ML-r2SCAN+rVV10 with HSE06 band edges predicts that La(111) on MgTiO3(10−14) (ilmenite structure) has an electron barrier of 0.69 eV.

ML-r2SCAN+rVV10 with HSE06 band edges gives In(101) bonded to scheelite-type LiYF₄(112) an electron barrier of 3.64 eV.

ML-r2SCAN+rVV10 with HSE06 band edges gives Ni(111) on NaCl(001) (rock salt structure) an electron barrier of 2.73 eV.

ML-r2SCAN+rVV10 with HSE06 band edges predicts that K(110) on AlF3(11−20) (rhombohedral trifluoride structure) has an electron barrier of 1.25 eV.

ML-r2SCAN+rVV10 with HSE06 band edges predicts that Os(0001) bonded to orthorhombic perovskite-type NaTaO₃(001) has an electron barrier of 0.59 eV.

ML-r2SCAN+rVV10 with HSE06 band edges gives V(110) bonded to rock salt-type SrO(001) an electron barrier of 0.69 eV.

ML-r2SCAN+rVV10 with HSE06 band edges gives Rh(111) bonded to orthorhombic perovskite-type LaScO₃(100) an electron barrier of 2.76 eV.

ML-r2SCAN+rVV10 with HSE06 band edges predicts that Tl(0001) on CaF2(111) (fluorite structure) has an electron barrier of 3.21 eV.

ML-r2SCAN+rVV10 with HSE06 band edges gives Ag(111) bonded to lithiophosphate-type Li₃PO₄(110) an electron barrier of 4.86 eV.

ML-r2SCAN+rVV10 with HSE06 band edges predicts that Ir(001) on LaOBr(001) (matlockite structure) has an electron barrier of 1.93 eV.

ML-r2SCAN+rVV10 with HSE06 band edges predicts that Mo(110) on Y2Si2O7(110) (thortveitite structure) has an electron barrier of 1.94 eV.

ML-r2SCAN+rVV10 with HSE06 band edges predicts that Al(111) bonded to La-ended X1 oxyorthosilicate-type La₂SiO₅(010) has an electron barrier of 1.71 eV.

ML-r2SCAN+rVV10 with HSE06 band edges predicts that Al3Sc(111) on LaPO4(010) (monazite structure) has an electron barrier of 2.86 eV.

ML-r2SCAN+rVV10 with HSE06 band edges predicts that La(001) bonded to orthorhombic perovskite-type LaScO₃(010) has an electron barrier of 1.59 eV.

ML-r2SCAN+rVV10 with HSE06 band edges gives Au(001) on Ti-ended CaTiO3(010) (orthorhombic perovskite structure) an electron barrier of 0.86 eV.

ML-r2SCAN+rVV10 with HSE06 band edges gives TiN(001) bonded to Ti-ended orthorhombic perovskite-type CaTiO₃(010) an electron barrier of 0.15 eV.

ML-r2SCAN+rVV10 with HSE06 band edges gives Ca(111) bonded to thortveitite-type Y₂Si₂O₇(110) an electron barrier of 1.26 eV.

ML-r2SCAN+rVV10 with HSE06 band edges gives Nb(110) on LaInO3(100) (orthorhombic perovskite structure) an electron barrier of 0.63 eV.

ML-r2SCAN+rVV10 with HSE06 band edges predicts that Bi(0001) bonded to rock salt-type NaF(001) has an electron barrier of 4.43 eV.

ML-r2SCAN+rVV10 with HSE06 band edges predicts that Os(0001) bonded to TiO2-ended cubic perovskite-type SrTiO₃(001) has an electron barrier of 0.44 eV.

ML-r2SCAN+rVV10 with HSE06 band edges predicts that Ir(111) bonded to cubic perovskite-type KMgF₃(110) has an electron barrier of 4.09 eV.

ML-r2SCAN+rVV10 with HSE06 band edges predicts that Pb(001) bonded to BaO-ended cubic perovskite-type BaZrO₃(001) has an electron barrier of 2.00 eV.

ML-r2SCAN+rVV10 with HSE06 band edges predicts that Fe(110) on MgTiO3(0001) (ilmenite structure) has an electron barrier of 1.05 eV.

ML-r2SCAN+rVV10 with HSE06 band edges gives Os(0001) bonded to rhombohedral trifluoride-type AlF₃(112̄0) an electron barrier of 2.42 eV.